Surrogate-model predictions

We ran estimated HSE06 hybrid DFT on Sn on Hf's site next to interstitial Ni in monoclinic HfO2 in P21/c and found that its binding energy Eb for (Sn_Hf-Ni_i)^0 formed from Sn_Hf^0 + Ni_i^0 (positive = bound) is 0.39 eV.